Estimates, from a fitted model

Columns: ML-estimated Debye temperature [kelvins]; ML-estimated thermal conductivity λ [W/(cm K)]
Ti3Al0.54Ga0.46 465 0.073
LaAl2Ru2 288 0.171
PrB2Rh2 326 0.216
Ga0.018Ir0.58Rh0.342Se2 235 0.0347
MnNi1.4Cu0.6Sb 242 0.205
H7C4NClBrO 240 0.0130
Tm6RuSb2 212 0.0300
Tl3CrAg2Te4 119 0.00391
Zr10CrAs5 310 0.0327
Na6TaNbS8 246 0.0091
Mn3Sb2 226 0.0277
LiSbPd2 216 0.361
HfSiN 511 0.323
Mn2.66Rh4.98Pd0.02B2 354 0.144
HfMnCo2 358 0.312
Gd0.7Lu0.3Ni0.68Si3.13 454 0.167
GaAl2Pd 366 0.391
SrIrSn 212 0.107
Zn(Ge3Ru)4 384 0.0329
SrPb13 (Fm-3c, No. 226) 106 0.116
Ga2W3Se 275 0.076
TiCl (titanium monochloride) 301 0.0407
FeHoCuTe3 188 0.0128
EuPt4Sb12 204 0.0198